Estimates, from a fitted model

For each compound: ML-estimated Young modulus [GPa]; ML-estimated atomic volume [Å³]
HfNbTaTiMnC5: 428 10.87
Ti0.8Zr0.2B2: 555 8.90
Er0.6Y0.4Si1.67: 140 18.80
ordered MnGa0.5Al1.5O4: 224 10.10
Ni4Sb8.74Sn3.26: 105 22.6
Al4Te3: 53 27.5
CoNiV: 237 11.53
Ni0.39Cu0.61: 165 11.36
Li2MgSi [Pmmn]: 79 17.16
Cu3WC3: 197 10.89
Er2Ge2Zn [P4/mbm]: 141 20.5
HoSiNi: 167 16.74
Ag3Si: 100 16.30
In2Zr3: 128 22.5
Al0.8Co6.1936Ni0.1264W0.88: 268 11.53
InW2: 253 17.33
Ti0.42Nb0.58C: 512 10.72
Yb3NbO7: 197 12.65
Y0.8Dy0.2B5.7: 203 9.91
Hf0.6Ta0.4B: 432 11.99
B0.95V1.05Fe2: 393 9.90
Ti0.54Nb0.38Cr0.08Si0.2C0.8: 370 11.55
Pr3Si2: 85 26.6
CuYSeS: 78 21.9
MnCd: 78 18.06
thulium tantalate (TmTaO4): 193 12.04
KCuClO4 [Pnma]: 35.6 15.25
Ti2V2Zr3N: 163 16.80
Ti6AlC4Ge: 311 12.45
Ti0.5292Nb0.0108Hf0.22Ru0.24C: 400 10.63
Eu0.8Yb0.2Al2: 101 22.2
Pt0.8Rh0.2 [Fm-3m]: 197 14.79